Neural-network predictions for possibly hypothetical materials.

AgGeAsS [Pca21], (010) surface by ML-r²SCAN -> ionization potential 5.29 eV
I41/amd Zr9S2(001) on I-42d CdSnAs2(100), fit 2 by ML-r2SCAN+rVV10 (remark: this method failed a lab check) -> work of separation (WoS) 3.00 J m⁻²
hexagonal aluminium antimonide (AlSb) [P63mc], Be at the Al position by an ML model of the study of a defect (r2SCAN+rVV10, against HSE06's band edges) (remark: further charges may be stable) -> ΔH_f of the defect at E_F = E_VBM + E_g/2 in its most favorable growth limit -0.10 eV
orthorhombic ZnSnP14 [Pnma], Se at the P position, growth conditions giving the lowest defect formation energy by ML-r2SCAN with HSE06 band edges (remark: further charges may be stable) -> formation energy with the Fermi level at midgap 0.87 eV
In0.125Ga0.875As0.125Sb0.875/In0.25Al0.125Ga0.625As (substrate: In0.75Al0.25As(001)) by ML-HSE06+SOC (remark: this method failed a lab check) -> electron barrier from the first layer into the second layer -0.46 eV
orthorhombic Mg3Sc3Cr2GaS12 [Imma] by ML-r²SCAN -> static dielectric constant ε_0 12.4
amorphous Ga0.8Hf0.2O1.6/In2AsP interface by ML-r2SCAN with hybrid band edges (remark: a learned potential made the glass; this method failed a lab check) -> conduction-edge offset (insulator relative to the semiconductor) 1.36 eV
melt-quenched amorphous Ti-La-Mg-O (cation ratio Ti:La:Mg = 67:21:12) by ML-r2SCAN with HSE06's shift (remark: a learned potential made the glass; this method failed a lab check) -> predicted Tauc band gap 4.27 eV
CuHg2GaS4 [I-42m] by ML-r²SCAN -> effective mass of a hole (m*_h) 0.95 mₑ
orthorhombic Sr2YNi2CoO7 [Ima2] by ML-r2SCAN+U -> effective mass of a hole (m*_h) 0.94 mₑ
melt-quenched amorphous Hf19.4Al19.4O47.7N13.5 by ML-r2SCAN+rVV10 (remark: a learned potential made the glass) -> tensile modulus 164 GPa
rhombohedral BaLa2Mg14In3Ga3 [R3m] by ML-r²SCAN -> predicted VBM–CBM gap 0.00 eV
rhombohedral ZnAlSbTe [R3m], Li at the Zn position, growth conditions giving the lowest defect formation energy by ML-r2SCAN+rVV10 with HSE06 band edges (remark: further charges may be stable) -> formation energy with the Fermi level at midgap 0.11 eV
cubic Sr7Li [Fm-3m], (110) surface plane by ML-r²SCAN -> specific surface energy 0.37 J m⁻²
NiIn15Bi8P8 [C2], (20-1) surface by ML-r2SCAN+rVV10 -> specific surface energy 0.64 J m⁻²
monoclinic LaBi3Te6 [P21/m], Zr at the La position, growth conditions giving the lowest defect formation energy by ML-r2SCAN+rVV10 with HSE06 band edges (remark: further charges may be stable) -> formation energy with the Fermi level at midgap 0.92 eV